# Properties predicted by machine learning for real and hypothetical materials (not calculations)

[ML-r2SCAN+rVV10] hexagonal HgSe [P6222], (11-20) surface plane: specific surface energy = 0.3 J m⁻²
[ML-r2SCAN] MgBe8P6 [P21/m], (10-1) surface: specific surface energy = 0.6 J m⁻²
[ML-r2SCAN+rVV10] monoclinic Mg2SbN3 [C2/m], (1 3 1) surface plane: specific surface energy = 1.4 J m⁻²
[ML-r2SCAN+rVV10] H5V3O10 [I4/m], (100) surface: specific surface energy = 0.3 J m⁻²
[ML-r2SCAN+rVV10] rhombohedral Na4SrAs2 [R-3m], (10-11) surface plane: specific surface energy = 0.5 J m⁻²
[ML-r2SCAN] hexagonal Ti2As2Po [P63/mmc], (0001) surface plane: specific surface energy = 0.2 J m⁻²
[ML-r2SCAN] spinel Cr2CuTe4, (3 1 0) surface plane: specific surface energy = 0.6 J m⁻²
[ML-r2SCAN] VO2 [Pca21], (010) surface: specific surface energy = 1.0 J m⁻²